Rough figures, taken from calculations and perturbed at random

Compound & Space group & Case & Theory & Pair binding energy for In$_{\mathrm{Hf}}^{-1}$ + Li$_{\mathrm{i}}^{+1}$ ⇌ (In$_{\mathrm{Hf}}$–Li$_{\mathrm{i}}$)$^{0}$ (> 0 is attractive) [eV] \\
\hline
monoclinic HfO2 & P21/c & In on Hf's site next to interstitial Li & approximate HSE06 & 1.01 \\